Surrogate-model predictions

According to ML-r2SCAN+rVV10, Fm-3m ScSe (100) grown on Im-3m W (100) has a W_sep of 2.6 J/m².
According to ML-r2SCAN+rVV10, Pmn21 WTe2(001) on R-3m KDyS2(10-14) (remark: this method failed a lab check: work of separation) has a W_sep of 0.3 J/m².
At the ML-r2SCAN+rVV10 level, Pm-3n V3Sb(100) on I23 Bi12GeO20(100) (remark: this method failed a lab check: work of separation) shows a W_sep of 2.6 J/m².
According to ML-r2SCAN+rVV10, Pm-3m HoHg (100) grown on Pnma NiGe (001) has a W_sep of 3.2 J/m².
According to ML-r2SCAN+rVV10, F-43m YPtSb (100) grown on R-3m LiRhO2 (10-14) has a W_sep of 1.8 J/m².
According to ML-r2SCAN+rVV10, F-43m AlSb (110) grown on R-3m CsICl2 (01-12) has a W_sep of 0.7 J/m².
At the ML-r2SCAN+rVV10 level, Pn-3m Cu2O (110) grown on F-43m ZrCoBi (100) shows a W_sep of 2.1 J/m².
At the ML-r2SCAN+rVV10 level, P42/mnm MoO2 (100) grown on P2/c YTaO4 (010) (remark: this method failed a lab check: work of separation) shows a W_sep of 0.9 J/m².
According to ML-r2SCAN+rVV10, Pm-3m NbRh3 (100) grown on P-3m1 Tm2O2S (0001) (remark: this method failed a lab check: work of separation) has a W_sep of 2.4 J/m².
At the ML-r2SCAN+rVV10 level, Pnma Ir3Si4 (100) grown on Pbca ZnAs (010) (remark: this method failed a lab check: work of separation) shows a W_sep of 1.9 J/m².
According to ML-r2SCAN+rVV10, Fd-3m MgCu2 (100) grown on Fm-3m ErSb (100) has a W_sep of 1.7 J/m².
At the ML-r2SCAN+rVV10 level, R-3m B6O (0001) grown on Fd-3m Si (100) shows a W_sep of 3.2 J/m².
At the ML-r2SCAN+rVV10 level, P6322 Ni3N(0001) on Fm-3m NaCl(110) (remark: this method failed a lab check: work of separation) shows a W_sep of 0.7 J/m².
According to ML-r2SCAN+rVV10, P42/nmc Nb4O5 (100) grown on P-3m1 PtSe2 (0001) has a W_sep of 1.6 J/m².
At the ML-r2SCAN+rVV10 level, I41md TaAs(001) on Fd-3m Bi2Ru2O7(100) shows a W_sep of 3.3 J/m².
According to ML-r2SCAN+rVV10, I41/a CaZnF4 (112) grown on P-6m2 GaSe (0001) has a W_sep of 0.3 J/m².